Estimated by a model fitted to DFT

| crystal | theory | remark | result |
|---|---|---|---|
| Fm-3m Cs2GeF6(111) on P63mc AlN(0001)A | estimated r2SCAN+rVV10 | - | separation work 1.07 J m⁻² |
| bcc W (110)/Fe3Al2Si4 (001) | estimated r2SCAN+rVV10 | - | separation work 4.38 J m⁻² |
| Cmcm Nb2B3(010) on P42/mnm RuO2(110) | estimated r2SCAN+rVV10 | - | separation work 4.51 J m⁻² |
| YAg (111)/Sc5Si3 (0001) | estimated r2SCAN+rVV10 | - | separation work 2.17 J m⁻² |
| Fm-3m Pt(111) on P63/mmc Mg(10-10) | estimated r2SCAN+rVV10 | - | separation work 3.67 J m⁻² |
| hexagonal NbN (10-10)/Co2AlSi2 (01-11) | estimated r2SCAN+rVV10 | - | separation work 2.17 J m⁻² |
| CoPt (001)/Cu3Au (100) | estimated r2SCAN+rVV10 | - | separation work 4.57 J m⁻² |
| Pb(111) on YAlO3(010) (orthorhombic perovskite structure) | estimated r2SCAN+rVV10 | this method failed a lab check: a work of adhesion's change between two substrates | ideal work of separation (W_sep) 1.13 J m⁻² |
| Pa-3 CuS2(110) on P-3m1 CaI2(0001) | estimated r2SCAN+rVV10 | this method failed a lab check: work of separation | separation work 0.18 J m⁻² |
| C2/c MgGeO3(110) on I-42d AgGaS2(101) | estimated r2SCAN+rVV10 | - | separation work 0.71 J m⁻² |
| Hf5Ge3 (10-10)/Nb2AlC (10-10) | estimated r2SCAN+rVV10 | - | separation work 3.6 J m⁻² |
| CuAlS2 (101)/V2O5 (001) | estimated r2SCAN+rVV10 | - | separation work 0.47 J m⁻² |
| Sr (001)/NbSi2 (11−21) interface | estimated r2SCAN+rVV10 | this method has passed no lab check, and failed one on pairs that react | ideal work of separation (W_sep) 1.62 J m⁻² |
| TbNiSb (110)/AcOBr (001) | estimated r2SCAN+rVV10 | - | separation work 0.54 J m⁻² |
| CuSe2 (010)/RuSb2 (110) | estimated r2SCAN+rVV10 | this method failed a lab check: work of separation | separation work 0.95 J m⁻² |
| RbNdSe2 (10-14)/RuTe2 (100) | estimated r2SCAN+rVV10 | - | separation work 0.44 J m⁻² |
| TiS2 (0001)/BeO (10-10) | estimated r2SCAN+rVV10 | - | separation work 0.34 J m⁻² |
| CaTi2O4 (001)/ZnF2 (100) | estimated r2SCAN+rVV10 | this method failed a lab check: work of separation | separation work 2.32 J m⁻² |
| cubic GeTe (110)/Cs2SnCl6 (110) | estimated r2SCAN+rVV10 | - | separation work 0.18 J m⁻² |
| YCu5 (11-21)/CdTe (110) | estimated r2SCAN+rVV10 | this method failed a lab check: work of separation | separation work 1.39 J m⁻² |
| Cu3Au (111)/NaTaO3 (001) interface | estimated r2SCAN+rVV10 | this method failed a lab check: a work of adhesion's change between two substrates | ideal work of separation (W_sep) 0.77 J m⁻² |
| TaIr3 (100)/Os (0001) | estimated r2SCAN+rVV10 | - | separation work 6.21 J m⁻² |
| BaHI (001)/ZnSb2O6 (100) | estimated r2SCAN+rVV10 | - | separation work 0.61 J m⁻² |
| Ta2N (11-2-1)/Ir (111) | estimated r2SCAN+rVV10 | - | separation work 5.34 J m⁻² |
| PbSe (100)/Ba2CaWO6 (110) | estimated r2SCAN+rVV10 | - | separation work 1.05 J m⁻² |
| Ti3AlC2 (0001)/SrPd2 (111) | estimated r2SCAN+rVV10 | - | separation work 2.79 J m⁻² |
| YGa2 (11-20)/Mo3Si (100) | estimated r2SCAN+rVV10 | - | separation work 3.39 J m⁻² |
| Pnma MoO3(100) on F-43m AlP(100) | estimated r2SCAN+rVV10 | - | separation work 1.61 J m⁻² |
| Nb (110)/NiGe (210) interface | estimated r2SCAN+rVV10 | this method has passed no lab check, and failed one on pairs that react | ideal work of separation (W_sep) 3.36 J m⁻² |
| CuSe2 (010)/BaZrO3 (110) | estimated r2SCAN+rVV10 | this method failed a lab check: work of separation | separation work 0.48 J m⁻² |
| CoSi2 (111)/Ca2ZnN2 (110) | estimated r2SCAN+rVV10 | this method failed a lab check: work of separation | separation work 2.01 J m⁻² |
| P-3m1 PtSe2(0001) on Fm-3m Cs2PtCl6(111) | estimated r2SCAN+rVV10 | this method failed a lab check: work of separation | separation work 0.3 J m⁻² |